SrS<sub>2</sub>(100) slab [P2<sub>1</sub>], from the bulk band edges; ML-HSE06; ionization energy 5.08 eV
CaNiAs2O7 [P21/c]; ML-r2SCAN+U; hole mass 14.9 m_e
amorphous silicon yttrium oxide (Si<sub>0.83</sub>Y<sub>0.17</sub>O<sub>1.915</sub>); an ML model of a learned potential; density 2.64 g/cm³
CsRh<sub>6</sub>Te<sub>2</sub> [P4/mmm]; ML-r2SCAN; phonon-limited resistivity at 300 K 62 μΩ cm
LaH<sub>2</sub> contact on BAs (001); ML-r2SCAN; interface energy -0.52 J/m²
Y<sub>8</sub>Ag<sub>5</sub> [I4/mcm]; ML-r2SCAN; bulk modulus 58 GPa
K<sub>14</sub>BaFe<sub>8</sub>F<sub>34</sub> [Pna2<sub>1</sub>]; ML-r2SCAN+U, with HSE06's ε∞; static dielectric constant 8.7
Co (0001) on HfO<sub>2</sub> (110) (polar orthorhombic hafnia structure); ML-r2SCAN+rVV10 with HSE06 band edges; electron barrier 2.76 eV
β-In<sub>0.5</sub>Al<sub>1.5</sub>O<sub>3</sub>/β-Al<sub>1.25</sub>In<sub>0.25</sub>Ga<sub>0.5</sub>O<sub>3</sub> heterostructure, (001) orientation, at the in-plane lattice constant of β-Al<sub>1.25</sub>In<sub>0.5</sub>Ga<sub>0.25</sub>O<sub>3</sub>; an ML model of a dielectric-dependent hybrid+SOC (remark: this method failed a lab check); hole barrier from the first layer into the second -0.07 eV
Mn<sub>4</sub>Ge<sub>5</sub>O<sub>15</sub> [P-1]; ML-r2SCAN+U; hole mass 10.9 m_e
Ba<sub>4</sub>Mg<sub>2</sub>Si<sub>3</sub>Ge<sub>3</sub>Au<sub>8</sub> [Fmm2], one silicon and one barium atom with their lattice sites swapped, charge: 0; ML-r2SCAN; energy to exchange two nearby atoms 3.16 eV
Ca<sub>3</sub>Y<sub>4</sub>Te<sub>2</sub>As<sub>4</sub>Pt<sub>7</sub> [C2]; ML-r2SCAN+rVV10; bulk modulus 98 GPa
Cd<sub>2</sub>Ga<sub>4</sub>Ag<sub>2</sub>Te<sub>7</sub>S<sub>2</sub> [P2<sub>1</sub>/c], neutral vacant silver site, Ag-rich; ML-r2SCAN; formation energy 0.66 eV
Mg3La on BAs(110); ML-r2SCAN with HSE06 band edges (remark: this method failed a lab check); electron barrier 1.49 eV
BaCaTi<sub>2</sub>O<sub>6</sub> [I4mm], neutral vacant oxygen site, O-rich; ML-r2SCAN; formation energy 5.25 eV
CaSnBr<sub>4</sub> [C2/m]; ML-r2SCAN+D4; shear modulus 6.8 GPa